# A fitted model's guesses (not first-principles results)

We ran ML-r²SCAN+U on Ra2Cu2CoH12 (P-1, No. 2) and found that its effective hole mass is 4 m0.
We ran ML-DFT (r2SCAN) on Sr2CaO3 (Fddd, No. 70) and found that its effective hole mass is 1.7 m0.
When P4H18B10N2 (C2/c, No. 15) is calculated with ML-r²SCAN+rVV10, the effective hole mass is 6 m0.
We ran ML-r²SCAN+U+rVV10 on V3BaBr7 (Pmn21, No. 31) and found that its effective hole mass is 19 m0.
When La2PdInO6 (C2/m, No. 12) is calculated with ML-DFT (r2SCAN), the effective hole mass is 6 m0.
When YbPaO4 (P3c1, No. 158) is calculated with ML-DFT (r2SCAN), the effective hole mass is 4 m0.
When Li2Ag4Te2Se (P-3m1, No. 164) is calculated with ML-DFT (r2SCAN), the effective hole mass is 0.5 m0.
When Rb4CaBr6 (Pmn21, No. 31) is calculated with ML-r²SCAN+rVV10, the effective hole mass is 9 m0.
We ran ML-r²SCAN+rVV10 on Ta2H21C21Cl3O17 (P-1, No. 2) and found that its effective hole mass is 11 m0.
We ran ML-DFT (r2SCAN) on BaSrP2O7 (Pnma, No. 62) and found that its effective hole mass is 5 m0.
When H22C21IN11O18 (Cc) is calculated with ML-r²SCAN+rVV10, the effective hole mass is 18 m0.
We ran ML-r²SCAN+rVV10 on C2H2BClF3N (P-1) and found that its effective hole mass is 9 m0.
We ran ML-DFT (r2SCAN) on MgCd3O4 (Cmmm, No. 65) and found that its effective hole mass is 0.9 m0.
When S12H32HgF2N4O4 (P-1, No. 2) is calculated with ML-r²SCAN+rVV10, the effective hole mass is 12 m0.
When Cs2CeBr2Cl4 (Pmmm, No. 47) is calculated with ML-r²SCAN+U, the effective hole mass is 2.6 m0.
We ran ML-r²SCAN+rVV10 on Cd6Hg3Bi2Te12 (P21, No. 4) and found that its effective hole mass is 0.7 m0.